Co3Ga2 [R32], (01-12) surface / ML-DFT (r2SCAN) / vacuum work function: 4.55 eV